Machine-learning estimates for possibly hypothetical materials (not calculations)

compound, symmetry, case, method, remark, result
tetragonal Ag₂Zn₉Ga intermetallic, P4/mmm, (221) surface, ML-DFT (r2SCAN), -, H adsorption energy (r2SCAN) 0.23 eV
AcCr(PO4)2, P-3, -, ML-r2SCAN+U, -, electron effective mass 14.0 m_0
tetragonal Tl₂CoF₄ (thallium cobalt fluoride), I4/mmm, -, ML-DFT (r2SCAN), -, predicted energy gap 1.62 eV
orthorhombic Na₂NH, Pnma, (100) surface, ML-DFT (r2SCAN), -, ionization potential 2.53 eV
monoclinic Sm₂Y₄TiSn₂O₁₅, C2/c, (310) surface, ML-DFT (r2SCAN), 4f levels left out, ionization potential 6.10 eV
orthorhombic CaMgGe (calcium magnesium germanide), Pnma, "Ca-site Tm, under the most favorable growth conditions for the defect", ML-r2SCAN with HSE06 band edges, further charges may be stable, formation energy ΔE_f with the Fermi level at the center of the bandgap 0.34 eV
Pb(111) on a β-silicon nitride-structured Si₃N₄(101̄0) substrate, -, -, ML-r2SCAN+rVV10 with HSE06 band edges, -, n-type Schottky barrier height 3.60 eV
melt-quenched amorphous Si₂₅.₈Na₁₅.₁O₅₉.₁, -, -, ML-r2SCAN+rVV10, a learned potential made the glass, mass density 2.35 g/cm³
orthorhombic InRh₂P (indium rhodium phosphide), Cmcm, (131) surface, ML-DFT (r2SCAN), -, surface energy γ 1.32 J m⁻²
trigonal SrCaLa₈Si₆O₂₆, P3, -, ML-r2SCANh, without LO-TO splitting, highest phonon wavenumber at q = 0 (without LO–TO splitting) 1004 1/cm
Cu6CrO8Cl, Fm-3m, -, ML-hybrid DFT (HSE06), -, predicted energy gap 0.05 eV
orthorhombic Mg₂PaNpO₈ (magnesium protactinium neptunium oxide), Cmmm, -, ML-DFT (r2SCAN), -, predicted energy gap 0.94 eV
orthorhombic MgB₂S₄, Imma, -, ML-r2SCAN+rVV10, without LO-TO splitting, highest phonon wavenumber at q = 0 (without LO–TO splitting) 875 1/cm
tetragonal MgHgSi₂As₄, I4̄, Te interstitial, "an ML model of the study of a defect (r2SCAN, against HSE06's band edges)", further charges may be stable, E_f(defect) at E_F = (E_V + E_C)/2 for the most favorable chemical potentials 3.10 eV
Rb2TeOF4, Cmcm, -, ML-r2SCAN+rVV10, -, ΔH_f -2.49 eV atom⁻¹
monoclinic Ac₂Si₂Se₇, P2₁/c, -, ML-DFT (r2SCAN), -, ΔH_f -1.38 eV atom⁻¹
Y4SeS2, Cmcm, (023) surface, ML-DFT (r2SCAN), -, workfunction 3.07 eV
Pb2Pd(SeO3)2I2, P21/c, -, ML-DFT (r2SCAN), -, ΔH_f -0.91 eV atom⁻¹
melt-quenched amorphous (Zr₀.₈₃Ti₀.₁₇)O₂, -, -, ML-DFT (r2SCAN), a learned potential made the glass, static dielectric constant ε_0 24.7
Zn(0001) on a BeO(101̄0) substrate, -, -, ML-r2SCAN+rVV10, this method failed a lab check, interfacial work of separation 0.42 J m⁻²
Sn(101)/monolayer PdSe₂ contact, -, -, ML-r2SCAN+rVV10, -, work of separation without relaxation 0.57 J m⁻²
Cu(001) on a Sn-ended CaSnO₃(010) substrate, -, -, ML-r2SCAN+rVV10, this method failed a lab check, interfacial work of separation 1.74 J m⁻²
orthorhombic YF₃(101) with a hexagonal GaN(112̄0) overlayer, -, -, ML-r2SCAN+rVV10 with HSE06 band edges, -, valence-band edge of GaN above that of YF₃ 4.64 eV
trigonal YScTeO₆, P3̄1c, T/K = 300, ML-DFT (r2SCAN), -, monoisotopic lattice thermal conductivity 9.2 W/m·K